Neural-network predictions.

ML-r²SCAN+rVV10 run on P63/mmc MoS2(0001) on Amm2 KNbO3(100) (remark: this method failed a lab check) finished: ideal work of separation (W_sep) = 0.28 J m⁻²
ML-r2SCAN run on UK2TeO7 in Ama2, no. 40, absolute temperature 300 K finished: monoisotopic lattice thermal conductivity = 1.30 W/m·K
ML-r²SCAN+U run on V4Y2Ca3Ge2O19 in C2221, no. 20 finished: hole effective mass mh* = 10.5 m_0
ML-r2SCAN run on ZnO(0001) contacted by ZrIr3 finished: interfacial energy = -0.60 J m⁻²
ML-r2SCAN run on AlMg4B10 in P6/mmm, no. 191, (21-30) face finished: surface energy = 2.14 J m⁻²
ML-r2SCAN run on amorphous SiO2/HfO2 with an oxide layer of 50% Al and 50% Ti (remark: a learned potential made the glass; this method failed a lab check; the HfO2 is largely crystalline) finished: change in threshold voltage = 0.081 V
ML-r2SCAN run on Pd2KAs2 in I4/mmm, no. 139 (remark: without LO-TO splitting) finished: highest Γ-point phonon frequency = 218 1/cm
ML-r²SCAN+rVV10 with HSE06 band edges run on BeAl2O4(100)–Re(0001) interface finished: barrier height ΦBn = 5.05 eV
ML-r²SCAN with HSE06's shift run on glassy Zr12.4Y12Si11O64.7 (remark: a learned potential made the glass; this method failed a lab check) finished: predicted optical band gap Eg from the Tauc plot = 5.52 eV
ML-r2SCAN run on Hf2Si3 in Pmma, no. 51, (100) face finished: surface energy = 1.77 J m⁻²
ML-r2SCAN run on FeGeS in P21/c, no. 14, temperature: 300 finished: κL (avg., isotopically pure, 300 K, r2SCAN-BTE) = 20.3 W/m·K
ML-r²SCAN+rVV10 with HSE06 band edges run on monoclinic Bi2In4S9(100) on a hexagonal ZnS(10-10) [4H polytype] substrate, coincidence cell 3 finished: valence-band offset (Bi2In4S9 minus ZnS) = -0.61 eV